Output of a DFT surrogate for real and hypothetical materials.

formula	space group	functional	result
ZnY₂Se₂S₂	P1	ML-DFT (r2SCAN)	elastic constant (C44) 30.0 GPa
Na4TlSe3	I4/mmm	ML-r2SCAN+rVV10	interband ε2 (3 eV) 2.37
Ag₂ZrV₃O₈	R-3m	ML-r2SCAN+U	interband ε2 (2 eV) 0.95
BaCaZnTe₃	Pnma	ML-r2SCAN+rVV10	estimated band gap with spin-orbit coupling 1.45 eV
Th2Pt2Au	P4/mbm	ML-DFT (r2SCAN)	elastic constant (C11) 177 GPa
HgCrVTe₄	Imm2	ML-DFT (r2SCAN)	elastic constant (C66) 20.3 GPa
Sc₁₂Cu₁₀IrRh	R-3m	ML-DFT (r2SCAN)	sunlight absorbed by an opaque piece 41.1 %
CaScFe9Si4	P-1	ML-DFT (r2SCAN)	Debye temperature 473 K